Machine-learning estimates for materials that may not exist

When orthorhombic Gd3FeO6 (space group Cmc2_1, #36) is calculated with ML-r²SCAN+rVV10, with HSE06's ε∞, the static dielectric constant is 14.7.

When triclinic Al16O23 (space group P1, #1) is calculated with ML-r2SCAN meta-GGA, the static dielectric constant is 10.2.

We ran ML-r²SCAN and HSE06 on tetragonal Ta9O21(PO4) (space group I-4, #82) and found that its static dielectric constant is 33.1.

We ran ML-HSE06 hybrid DFT on trigonal U2Ta2O11 (space group P321, #150) and found that its static dielectric constant is 25.2.

We ran ML-r2SCAN meta-GGA on K2Ge6O13 (space group C2/m) and found that its static dielectric constant is 10.2.

When smirnite (Bi2O2(TeO3)) is calculated with ML-PBE0, the static dielectric constant is 31.5.

We ran ML-HSE06+D3 on erbium gallium garnet (Er3Ga5O12) and found that its static dielectric constant is 12.8.

When monoclinic strontium magnesium fluoride (space group C2/c, #15) is calculated with ML-r2SCAN meta-GGA, the static dielectric constant is 7.6.

We ran ML-r²SCANh on monoclinic La2In4Sb2SeS11 (space group Cc, #9) and found that its static dielectric constant is 24.1.

When Ba2SrY2Ga2PtO10 (space group P-1) is calculated with ML-r²SCAN and HSE06, the static dielectric constant is 18.3.

When rhombohedral LuMgAuS3 (space group R3m, #160) is calculated with ML-HSEsol, the static dielectric constant is 8.5.

When tetragonal ThP2S6 (space group P4_2/m, #84) is calculated with ML-r²SCAN and r²SCAN+rVV10, the static dielectric constant is 8.1.